Rough figures, taken from calculations and perturbed at random

InGaAs2 in P-4m2, vacancy-mediated N diffusion, ordered zinc-blende, on As's site, paired with a vacancy of As, charge +1
functional: approximate r2SCAN
migration barrier (along [1 0 0]): 2.57 eV

sapphire (Al2O3), nearest-neighbour configuration of the Zn_Al substitutional defect and a single La atom replacing Al
functional: approximate HSE06
position of the 0/-1 level above the VBM: 1.63 eV

TiO2, Cr(i) in the +3 charge state, rutile, unpaired electrons: 3
functional: approximate HSE06
remark: By the program's test, r2SCAN's top is a crossing of two electronic states, and not a smooth saddle
rate-limiting migration barrier (along [0 0 1]): 1.33 eV

wurtzite GaN, Be on Ga's site next to P on N's site
functional: approximate HSE06
remark: Be_Ga–P_N can rearrange into a lower defect
transition level above valence band (+1/0): 0.9 eV

α-quartz SiO2 in P3221, C in place of one O atom paired with Ga at a Si site
functional: approximate HSE06
remark: C_O–Ga_Si can rearrange into a lower defect
-1/-2 thermodynamic level below the CBM: 1.68 eV

germanium, nearest-neighbor pair of a Sb_Ge substitution and substitutional In on the Ge sublattice
functional: approximate HSE06
binding energy with the Fermi level at mid-gap: 0.38 eV

bixbyite In2O3 in Ia-3, carbon replacing an oxygen atom next to a tin atom occupying an indium site
functional: approximate HSE06
remark: C_O–Sn_In(+5) may not be converged
+5/+2 level relative to the VBM: 2.37 eV

monoclinic HfO2, -1 state of vacancy-assisted N on O sites (with V_O)
functional: approximate r2SCAN
migration energy (along [0 1 0]): 3.24 eV

bixbyite Sc2O3, Mg on Sc's site
functional: approximate HSE06
remark: the host may rearrange around Mg_Sc(+1)
+1/0 thermodynamic level (from VBM): 0.55 eV

AlAs, diffusing C interstitials [0], zinc-blende, unpaired electrons: 2
functional: approximate r2SCAN
remark: The search reached its limit of time before it had tried every likely hop, so a lower path is likelier than usual; If the spin changes on the way, to 0 unpaired electrons, the barrier in r2SCAN could be as low as 0.93 eV; If the spin changes on the way, to 0 unpaired electrons, the barrier in HSE06 could be as low as 0.80 eV
hopping barrier for long-range diffusion (in all three dimensions): 0.99 eV

monoclinic ZrO2 in P21/c, Nb on the Zr site next to a vacant Zr site
functional: approximate HSE06
remark: the host may rearrange around Nb_Zr–v_Zr(+1); the host may rearrange around v_Zr(0); v_Zr can rearrange into a lower defect
equilibrium binding energy at the host's own trapped hole's level: 0.32 eV

La2O3, Cl_O-V_O pair in charge state +3, hexagonal
functional: approximate r2SCAN
remark: The guest and the vacancy have formal charges of one sign, so they may repel, and be kept together only by the definition; In r2SCAN a form with the empty site further from the guest, or the host further rearranged, lies up to 0.2 eV below the lowest compact form
diffusion barrier (within the (0 0 1) plane): 1.72 eV

InGaZnO4 in P2/m, -1 state of Br atom at an interstitial site, ordered crystalline
functional: approximate r2SCAN
remark: r2SCAN's barrier changed by -0.40 eV from the smaller supercell to the larger, so it may not be converged in the cell's size; In r2SCAN another form that isn't compact lies up to 0.2 eV below the one that the barrier counts from
migration barrier (along [0 1 0]): 1.09 eV

HfZrO4 in Pc, vacancy on the O sublattice adjacent to substitutional Sr on the Hf site, an ordered alloy
functional: approximate HSE06
fixed-charge binding energy for Sr_Hf(-2) + v_O(-2) → Sr_Hf–v_O(-4): -0.06 eV

4H-SiC, O on C's site next to O on C's site
functional: approximate HSE06
energy released by the reaction O_C(+1) + O_C(+1) → O_C–O_C(+2): 0.98 eV

rutile SnO2, interstitial F atoms [-1]
functional: approximate r2SCAN
kinetic barrier to long-range diffusion (along [0 0 1]): 0.12 eV